Q: What does ML-r2SCAN give for HfIr2(01-12) surface (space group P-3m1)?
A: The work function is 4.44 eV.